A fitted model's guesses (not calculations).

ML MoSe$_{2}$ contacted by CoSi$_{2}$(110) | ML-r2SCAN+rVV10 | unrelaxed work of separation: 0.7 J/m²
ML HfS$_{2}$ contacted by PdTe$_{2}$ | ML-r2SCAN+rVV10 | unrelaxed work of separation: 0.2 J/m²
monolayer PtTe2 on Td-MoTe2 | ML-r2SCAN+rVV10 | unrelaxed work of separation: 0.3 J/m²
monolayer BiOCl on Ru(11-20) | ML-r2SCAN+rVV10 | unrelaxed work of separation: 0.9 J/m²
ML WSi$_{2}$N$_{4}$ contacted by IrTe$_{2}$ | ML-r2SCAN+rVV10 | unrelaxed work of separation: 0.3 J/m²
monolayer MoTe2 on 1T-TaSe2 | ML-r2SCAN+rVV10 | unrelaxed work of separation: 0.3 J/m²
monolayer PtSe2 on Sn(101) | ML-r2SCAN+rVV10 | unrelaxed work of separation: 0.5 J/m²
ML SnSe$_{2}$ contacted by Tl(10-10) | ML-r2SCAN+rVV10 | unrelaxed work of separation: 0.7 J/m²